Surrogate-model predictions

ML-r2SCAN run on zinc-blende GaSb, Sᵢ migration, q=-2 finished: migration barrier = 1.1 eV
surrogate r2SCAN run on ZnS (F-43m), Ni migration by the interstitial mechanism, zinc-blende, charge +2 finished: migration barrier = 0.7 eV
estimated HSE06 run on tetragonal ZrO₂, Geᵢ migration, q=0 finished: migration barrier = 1.49 eV
ML-predicted r2SCAN run on HfO2 (Pca21), Si migration by the vacancy mechanism, polar orthorhombic, on O's site, paired with a vacancy of O, charge +2 finished: migration barrier = 1.86 eV
ML-predicted HSE06 run on rock-salt MgO, diffusion of the Te_O-V_O complex, q=0 finished: migration barrier = 4.89 eV
estimated r2SCAN run on β-Ga₂O₃, interstitial vanadium diffusion, q=+2 finished: migration barrier = 0.89 eV
estimated r2SCAN run on zinc-blende GaAs, Oᵢ migration, q=0 finished: migration barrier = 1.9 eV
ML-r2SCAN run on fluorite-type NiSi₂, diffusion of the Ge_Si-V_Si complex finished: migration barrier = 1.55 eV
ML-estimated HSE06 run on wurtzite GaN, Luᵢ migration, q=+1 finished: migration barrier = 1.57 eV
surrogate HSE06 run on rhombohedral YOF, Mnᵢ migration, q=0 finished: migration barrier = 1.74 eV
ML-predicted r2SCAN run on diamond-cubic Ge, Seᵢ migration, q=0 finished: migration barrier = 1.14 eV
ML-predicted r2SCAN run on rock-salt TaC, diffusion of the Sn_C-V_C complex finished: migration barrier = 4.77 eV
estimated r2SCAN run on ZnTe (F-43m), Sn migration by the interstitial mechanism, zinc-blende, charge +4 finished: migration barrier = 1.53 eV
surrogate r2SCAN run on 3C-SiC, diffusion of the Hf_Si-V_Si complex, q=-1 finished: migration barrier = 4.17 eV
ML-estimated HSE06 run on wurtzite AlN, Feᵢ migration, q=+3 finished: migration barrier = 2.17 eV
ML-r2SCAN run on Nb (Im-3m), B migration by the interstitial mechanism, bcc finished: migration barrier = 1.06 eV